A fitted model's guesses for real and hypothetical materials (not calculations)

Calculations on a-Ti10Sb5Te5Se80 with ML-r2SCAN+rVV10 (remark: a learned potential made the glass) yield a density of 4.5 g/cm³.
Calculations on amorphous Sb16Zr11Se73 with ML-r2SCAN+rVV10 (remark: a learned potential made the glass) yield a density of 4.9 g/cm³.
Calculations on Mo66Ni23Co5Si6 metallic glass with ML-DFT (r2SCAN) (remark: a learned potential made the glass) yield a density of 9.6 g/cm³.
With ML-r2SCAN+rVV10, we obtain for amorphous In48W29Zn23 oxide (remark: a learned potential made the glass) a density of 6.7 g/cm³.
Calculations on a-Mg8Te55S37 with ML-r2SCAN+rVV10 (remark: a learned potential made the glass) yield a density of 4.6 g/cm³.
Calculations on a-Hf0.64Ge0.36ON0.667 with ML-r2SCAN+rVV10 (remark: a learned potential made the glass) yield a density of 8.2 g/cm³.
Calculations on aluminum silicon titanium oxide glass (Al0.77Si0.19Ti0.04O1.615) with ML-r2SCAN+rVV10 (remark: a learned potential made the glass) yield a density of 3.0 g/cm³.
With ML-r2SCAN+rVV10, we obtain for amorphous 67.5HfO2·16.6Al2O3·15.9Nb2O5 (remark: a learned potential made the glass) a density of 6.9 g/cm³.
Calculations on amorphous 65.1SiO2·20.6GeO2·9.1B2O3·5.1P2O5 with ML-r2SCAN+rVV10 (remark: a learned potential made the glass) yield a density of 2.5 g/cm³.
With ML-r2SCAN+rVV10, we obtain for a-Sn8Ge35Te33O24 (remark: a learned potential made the glass) a density of 5.3 g/cm³.
With ML-r2SCAN+rVV10, we obtain for amorphous Al87La13 oxynitride with 37% N (remark: a learned potential made the glass) a density of 3.7 g/cm³.
With ML-r2SCAN+rVV10, we obtain for amorphous 69.1SiO2·26.2ZnO·4.7Al2O3 (remark: a learned potential made the glass) a density of 2.8 g/cm³.
With ML-r2SCAN+rVV10, we obtain for amorphous 71.6HfO2·23.2SiO2·5.3Nb2O5 (remark: a learned potential made the glass) a density of 7.2 g/cm³.
With ML-r2SCAN+rVV10, we obtain for a-Ge21Sb22Se57 (remark: a learned potential made the glass) a density of 4.9 g/cm³.
Calculations on amorphous 63Nb2O5·37La2O3 with ML-r2SCAN+rVV10 (remark: a learned potential made the glass) yield a density of 5.2 g/cm³.
With ML-r2SCAN+rVV10, we obtain for amorphous Sb24Te63Se13 (remark: a learned potential made the glass) a density of 5.7 g/cm³.
Calculations on a-In4Se96 with ML-r2SCAN+rVV10 (remark: a learned potential made the glass) yield a density of 4.3 g/cm³.
With ML-DFT (r2SCAN), we obtain for Fe75W6B19 metallic glass (remark: a learned potential made the glass) a density of 8.4 g/cm³.
Calculations on a-TiO1.24N0.507 with ML-r2SCAN+rVV10 (remark: a learned potential made the glass) yield a density of 4.1 g/cm³.
Calculations on a-Si0.93Al0.07O0.983N0.655 with ML-r2SCAN+rVV10 (remark: a learned potential made the glass) yield a density of 2.7 g/cm³.
With ML-r2SCAN+rVV10, we obtain for amorphous Ti43Si32Zn25 oxide (remark: a learned potential made the glass) a density of 3.6 g/cm³.
With ML-r2SCAN+rVV10, we obtain for amorphous 78.5ZrO2·7.5La2O3·7.5HfO2·6.5SiO2 (remark: a learned potential made the glass) a density of 5.7 g/cm³.
With ML-r2SCAN+rVV10, we obtain for amorphous Si59W33Bi8 oxide (remark: a learned potential made the glass) a density of 4.0 g/cm³.
With ML-r2SCAN+rVV10, we obtain for amorphous 52.7In2O3·27.5SiO2·19.8ZrO2 (remark: a learned potential made the glass) a density of 5.9 g/cm³.